# Neural-network predictions for real and hypothetical materials (not calculations)

With ML-r2SCAN+rVV10, we obtain for W(110) on MoC(10−11) (tungsten carbide structure) (remark: this method failed a lab check) a work of separation of 4.9 J/m².
With ML-r2SCAN+rVV10, we obtain for the zircon-structured zirconium silicate (101)/bismuth (0001) interface (remark: this method failed a lab check) a work of separation of 0.5 J/m².
With ML-r2SCAN+rVV10, we obtain for the silica (100) (rutile type)/silver (001) interface (remark: this method failed a lab check) a work of separation of 0.4 J/m².
Calculations on the Ca-terminated orthorhombic perovskite-structured calcium zirconate (010)/chromium (110) interface with ML-r2SCAN+rVV10 (remark: this method failed a lab check) yield a work of separation of 1.4 J/m².
Calculations on the fluorite-structured cobalt disilicide (110)/silver (111) interface with ML-r2SCAN+rVV10 (remark: this method failed a lab check) yield a work of separation of 2.4 J/m².
Calculations on the gallium oxide (010) (β-gallia type)/rhodium (111) interface with ML-r2SCAN+rVV10 (remark: this method failed a lab check) yield a work of separation of 2.1 J/m².
Calculations on the ζ-Fe2N-structured dimolybdenum carbide (110)/potassium (110) interface with ML-r2SCAN+rVV10 (remark: this method failed a lab check) yield a work of separation of 1.2 J/m².
With ML-r2SCAN+rVV10, we obtain for the tantalum nitride (11−20) (ε-TaN type)/rhodium (111) interface (remark: this method failed a lab check) a work of separation of 3.0 J/m².